# ML estimates for real and hypothetical materials (not first-principles results)

formula; symmetry; case; functional; solution energy relative to the elemental solute [eV]
Mn; Im-3m; dilute Cu solute; ML-r²SCAN; 0.10